To the reader: each result here is what a machine-learned model estimates the named functional would give, not a calculation or measurement. Some random noise has been added.

The surrogate HSE06 number for the association energy (neutral defects, positive if bound) of the Br–Si complex (BrO–SiO) in wurtzite zinc(II) oxide is 1.6 eV.
We report the surrogate HSE06 binding energy (isolated defects minus complex) for neutral pair from neutral constituents for the Cr–Pt complex (Cr_Ge–Pt_Ge) in diamond-cubic germanium as 0.9 eV.
Applied to Cd(0001) on M′-fergusonite-type YTaO4(-111) with 1.2e15 F atoms per square centimetre trapped beneath the film (remark: not checked against measurements), surrogate r2SCAN gives the relaxed adhesion energy (work per area to split the interface, minimized over which surface keeps the impurity) as 1.1 J m⁻².
The table lists the surrogate HSE06 overall cluster binding energy (all species neutral, positive when more stable than the fully separated parts) for a monovacancy with one Sb and two B substituted in its first shell in diamond cubic silicon (No. 227) as 3.43 eV.
The surrogate HSE06 value of the Eb for neutral defects (energy released on pairing) for the Hf–vacancy complex (HfAl–VAs) in AlAs is 1.1 eV.
Density functional theory with surrogate r2SCAN puts the relaxed film-substrate work of separation for the Ni(001)/lithium niobate-type LiTaO3(11-20) interface with an amount of F equivalent to 1/2 ML (remark: not checked against measurements) at 1.4 J m⁻².
Density functional theory with surrogate HSE06 puts the E_b for neutral pair from neutral constituents (positive = bound) for the copper-hydrogen pair (Cu_La–H_i) in hexagonal La2O3 (P-3m1) at 4.6 eV.
Surrogate HSE06 | Cd on Ce's site next to interstitial Fe in ceria (CeO2) (Fm-3m) | binding energy (positive if they attract) (between neutral defects) | about 4.2 eV
The entry for an extra Li atom between lattice sites sitting between the ErSi film and the Si(110) surface (remark: an idealized interface) records the surrogate r2SCAN dopant segregation energy (best interface site relative to the semiconductor interior, negative if the interface is preferred) as -0.5 eV.
The surrogate HSE06 association energy (neutral pair from neutral constituents, energy cost of separating the pair) for Al on Ga's site next to interstitial Co in β-Ga2O3 (C2/m) is about 0.7 eV.
The surrogate r2SCAN dopant segregation energy for an interstitial O atom at an interface site in the Yb (fcc)/Si(001) stack (remark: an idealized interface) is -2.0 eV.
